Calculated results with some random noise added

YOF, Br(i) carrying total charge -1, rhombohedral by approximate HSE06 (remark: In r2SCAN a form with the displaced host atom further from the guest, or the host further rearranged, lies up to 0.3 eV below the lowest compact form) => migration barrier (within the (0 0 1) plane) 1.14 eV
zinc-blende GaAs, mobile interstitial Ta [+2], unpaired electrons: 3 by approximate r2SCAN (remark: If the spin changes on the way, to 1 unpaired electrons, the barrier in r2SCAN could be as low as 1.73 eV) => kinetic barrier to long-range diffusion (in all three dimensions) 2.08 eV
BeO [P63mc], La_i, q = +3, wurtzite by approximate r2SCAN => diffusion barrier (in all three dimensions) 2.78 eV
CaF2 [Fm-3m], Cl migration by the vacancy mechanism, fluorite-type, on F's site, paired with a vacancy of F, charge +1 by approximate r2SCAN => energy barrier for diffusion (excluding formation) (in all three dimensions) 0.63 eV
litharge-type SnO, Co(i)(+1), unpaired electrons: 2 by approximate HSE06 => energy barrier for diffusion (excluding formation) (within the (0 0 1) plane) 0.52 eV
SiGe [F-43m], Cr in interstitial configuration with charge +1, ordered zinc-blende, unpaired electrons: 5 by approximate HSE06 => migration barrier (in all three dimensions) 0.81 eV
hcp Ti, Ti-site Si with an adjacent Ti vacancy by approximate r2SCAN => migration energy (within the (0 0 1) plane) 1.1 eV
HfO2, C_i^+4, monoclinic by approximate r2SCAN => activation energy for migration (along [0 0 1]) 0.77 eV
Si, Sn_Si-V_Si pair with charge 0, diamond-cubic by approximate r2SCAN (remark: In r2SCAN, at the lowest form, the triplet lies only +0.04 eV from the closed shell before it relaxes, and it has a path only in the smaller cell) => migration barrier (in all three dimensions) 1.71 eV